* Ca2MoN3 in P-1, #2: ML-r2SCAN+rVV10 E_f -1.14 eV/atom